Wherever a method is named below, the value is a machine-learned estimate of what it would give, not a calculation or measurement. Some random noise has been added.

In the case of the RuAl(110)/SrHfO3(001) interface with 7.4 atoms/nm² of H (remark: this method failed a lab check: a work of adhesion's change between two substrates), the interfacial work of separation (both surfaces relaxed, impurity retained by the one that binds it more strongly) from surrogate r2SCAN+rVV10 is 1.0 J/m^2.
Modelling an overlayer of Ag(001) on β-gallia-structured Ga2O3(100) with O impurities at 2.8e14 cm⁻² at the buried interface (remark: not checked against measurements) with surrogate r²SCAN, one finds that the relaxed interfacial work of separation is 0.39 J/m^2.
For reference, the surrogate HSE06 pairing energy (neutral defects, isolated defects minus complex) for interstitial H next to interstitial Zr in diamond cubic Si (Fd-3m) is 1.7 eV.
Here the minimum segregation energy (interface minus semiconductor interior, at the most favourable site) for the Na_i defect at the buried interface of Os-covered Si(111) (remark: an idealized interface) is given by surrogate r²SCAN as -0.9 eV.
The surrogate HSE06 data give the pair binding energy for neutral pair from neutral constituents (> 0 is attractive) for the Ta$_{i}$–F$_{i}$ complex in rutile GeO$_2$ (P4$_2$/mnm, tetragonal) as 4.80 eV.
As for one Zn atom in an interstitial position held at the Ga3V cluster in diamond-cubic Ge (Fd-3m), the neutral-interstitial binding energy with surrogate HSE06 comes out at 3.7 eV.
Here the interfacial segregation energy (energy at the preferred interface site, taking the semiconductor interior as zero) for a single Mo interstitial at an interface site in the PtIn2/Si(001) stack (remark: an idealized interface) is given by surrogate r²SCAN as -2.15 eV.
